Neural-network predictions for possibly hypothetical materials:

Task: estimate the ML-r2SCAN+rVV10 result for Y<sub>9</sub>HoAlSb<sub>6</sub> (space group #166).
Answer: ΔE<sub>f</sub> -1.1 eV/atom

Q: What does ML-DFT-r2SCAN give for Ti<sub>6</sub>AlSb (space group #38)?
A: The ΔE<sub>f</sub> is -0.3 eV/atom.

Q: What does ML-DFT-r2SCAN give for Mg<sub>2</sub>Ag<sub>7</sub>Ga<sub>3</sub> (space group #164)?
A: The ΔE<sub>f</sub> is 0.0 eV/atom.

Task: estimate the ML-r2SCAN+rVV10 result for BaSrAg<sub>2</sub>GeSb<sub>3</sub> (space group #164).
Answer: ΔE<sub>f</sub> -0.6 eV/atom

Task: estimate the ML-DFT-r2SCAN result for BaMgRu<sub>4</sub>Ti<sub>2</sub> (space group #70).
Answer: ΔE<sub>f</sub> -0.2 eV/atom

Task: estimate the ML-DFT-r2SCAN result for Cs9P3S13 (space group P1).
Answer: ΔE<sub>f</sub> -1.1 eV/atom

Q: What does ML-r2SCAN+rVV10 give for PNH<sub>3</sub>F<sub>6</sub> (space group #15)?
A: The ΔE<sub>f</sub> is -2.0 eV/atom.

Q: What does ML-r2SCAN+rVV10 give for Cs<sub>2</sub>Ce<sub>2</sub>HfPb<sub>9</sub>Se<sub>18</sub> (space group #2)?
A: The ΔE<sub>f</sub> is -1.0 eV/atom.

Q: What does ML-DFT-r2SCAN give for Pd<sub>12</sub>Au<sub>6</sub>Ge (space group #148)?
A: The ΔE<sub>f</sub> is -0.1 eV/atom.

Q: What does ML-DFT-r2SCAN give for Ba<sub>3</sub>PtAl<sub>3</sub>Ge<sub>2</sub> (space group #189)?
A: The ΔE<sub>f</sub> is -0.6 eV/atom.

Task: estimate the ML-DFT-r2SCAN result for Li<sub>2</sub>Mn<sub>6</sub>O<sub>13</sub> (space group #12).
Answer: ΔE<sub>f</sub> -2.0 eV/atom

Q: What does ML-DFT-r2SCAN give for TiIrGaZn (space group #12)?
A: The ΔE<sub>f</sub> is -0.6 eV/atom.

Q: What does ML-r2SCAN+rVV10 give for ordered CaHg<sub>0.5</sub>Mg<sub>0.5</sub>Se<sub>2</sub> (space group #121)?
A: The ΔE<sub>f</sub> is -1.4 eV/atom.

Task: estimate the ML-r2SCAN+rVV10 result for Zn<sub>6</sub>Hf<sub>5</sub>S<sub>16</sub> (space group #139).
Answer: ΔE<sub>f</sub> -1.4 eV/atom

Task: estimate the ML-rev-vdW-DF2 result for Na<sub>2</sub>Nb<sub>6</sub>Pt<sub>6</sub>O<sub>13</sub> (space group #6).
Answer: ΔE<sub>f</sub> -2.0 eV/atom

Q: What does ML-r2SCAN+U+rVV10 give for Rb2MnI4 (space group Pnma)?
A: The ΔE<sub>f</sub> is -1.3 eV/atom.

Q: What does ML-DFT-r2SCAN give for Cu<sub>3</sub>Pd<sub>4</sub> (space group #166)?
A: The ΔE<sub>f</sub> is -0.1 eV/atom.

Q: What does ML-DFT-r2SCAN give for Sr<sub>2</sub>AgZn (space group #123)?
A: The ΔE<sub>f</sub> is -0.2 eV/atom.

Q: What does ML-DFT-r2SCAN give for P<sub>2</sub>S<sub>7</sub> (space group #2)?
A: The ΔE<sub>f</sub> is -0.2 eV/atom.

Task: estimate the ML-DFT-r2SCAN result for ordered K<sub>0.5</sub>Na<sub>0.5</sub>BeF<sub>3</sub> (space group #15).
Answer: ΔE<sub>f</sub> -3.4 eV/atom

Q: What does ML-HSEsol give for Sr<sub>2</sub>HgP<sub>2</sub> (space group #139)?
A: The ΔE<sub>f</sub> is -0.9 eV/atom.

Q: What does ML-DFT-r2SCAN give for SrPtGeO<sub>5</sub> (space group #15)?
A: The ΔE<sub>f</sub> is -1.8 eV/atom.

Q: What does ML-r2SCAN+rVV10 give for BaZn<sub>6</sub>Bi<sub>2</sub> (space group #71)?
A: The ΔE<sub>f</sub> is -0.2 eV/atom.

Q: What does ML-r2SCAN+rVV10 give for Sr2AgP (space group Amm2)?
A: The ΔE<sub>f</sub> is -0.8 eV/atom.